Estimated by a model fitted to DFT

With surrogate HSE06, we obtain for the nearest-neighbour pair of an interstitial Cu atom and F at an interstitial site in monoclinic HfO2 (remark: shallow levels aren't counted) a ε(0/-2) − E_V of 5.06 eV.
With ML-HSE06, we obtain for a Mg_Si substitution next to a carbon atom at an interstitial site in α-quartz SiO2 (remark: shallow levels aren't counted) a position of the 0/-1 level above the VBM of 3.74 eV.
Calculations on a La atom occupying a Ga site next to Mo in place of one Ga atom in α-GaN with estimated HSE06 (remark: shallow levels aren't counted) yield a +3/+2 thermodynamic level (from VBM) of 0.85 eV.
With surrogate HSE06, we obtain for a defect pair of vanadium incorporated on the carbon sublattice and the vanadium interstitial in 4H-carborundum (remark: shallow levels aren't counted) an E(1+/0) - E_VBM of 2.05 eV.
Calculations on a nearest-neighbor pair of an O vacancy and an Ag_Hf substitution in HfZrO4 in Pc (an ordered alloy) with estimated HSE06 (remark: shallow levels aren't counted) yield a transition level above valence band (-1/-3) of 4.36 eV.